Values estimated by a neural network for materials that may not exist:

At the ML-DFT (r2SCAN) level, the (20-1) surface of CaBiMgVO6 (P21/m) shows an E_vac − E_VBM of 5.84 eV.

According to ML-DFT (r2SCAN), the (001) surface of cesium barium indium fluoride Cs2BaInF7 (C2/c) has an E_vac − E_VBM of 6.67 eV.

At the ML-r2SCAN+rVV10 level, the (110) surface of Zn3MoN4 (I-43m) shows an E_vac − E_VBM of 5.47 eV.

At the ML-r2SCAN+rVV10 level, the (210) surface of KTa2TlHg2Se6 (P4/m) shows an E_vac − E_VBM of 5.04 eV.

According to ML-DFT (r2SCAN), the (001) surface of CaMgRh2O5 (P21/m) has an E_vac − E_VBM of 2.78 eV.

According to ML-DFT (r2SCAN), the (111) surface of rubidium indium tin oxide Rb2In2SnO6 (C2/m) has an E_vac − E_VBM of 4.77 eV.

According to ML-r2SCAN+U, the (100) NaMg(SO4)F surface (C2/c) has an E_vac − E_VBM of 7.68 eV.

According to ML-r2SCAN+rVV10, the (10-11) NdHCl2 surface (P63/mmc) (remark: 4f levels left out) has an E_vac − E_VBM of 7.03 eV.

At the ML-r2SCAN+rVV10 level, the (001) surface of Zr2As4O11F6 (P21/m) shows an E_vac − E_VBM of 9.00 eV.

At the ML-DFT (r2SCAN) level, the (112) surface of Rb2La2Ta2O9 (P4/mmm) shows an E_vac − E_VBM of 4.81 eV.

At the ML-r2SCAN+rVV10 level, the (010) surface of potassium thorium chloride K2ThCl6 (Pbcn) shows an E_vac − E_VBM of 7.12 eV.

At the ML-DFT (r2SCAN) level, the (011) surface of Li4TiO4 (P-1) shows an E_vac − E_VBM of 5.66 eV.

According to ML-DFT (r2SCAN), the (20-1) surface of Zn2As3P (P21) has an E_vac − E_VBM of 5.01 eV.

According to ML-r2SCAN+rVV10, the (100) surface of mercury gallium telluride HgGa2Te4 (I422) has an E_vac − E_VBM of 5.46 eV.

At the ML-DFT (r2SCAN) level, the (103) surface of rubidium sodium iodide RbNa2I3 (Immm) shows an E_vac − E_VBM of 5.87 eV.

At the ML-DFT (r2SCAN) level, the (116) surface of Ba5Sc2Ti2O11F2 (I4/mmm) shows an E_vac − E_VBM of 4.38 eV.